Estimates, from a fitted model

Columns: ML-estimated microhardness [GPa]; ML-estimated enthalpy of formation [eV/at.]; ML-estimated volume per atom [Å³]; ML-estimated shear modulus μ [gigapascals]
NiSmSi, 5.7 -0.80 18.8 44.0
GdIr, 3.64 -0.70 20 40.9
Pd2.96Au0.04Pb, 2.18 -0.30 16.3 49.2
Ti0.97Nd0.03Be12, 12.2 -0.17 8.8 134
K3Rh, 0.368 0.15 48 2.79
Mg4Zr (P4/mbm), 2.07 -0.04 23 28.0
Nb2FeC4, 16.6 -0.29 10.2 136
Ba2Li2SiB2C2, 6.4 -0.33 16.7 42.5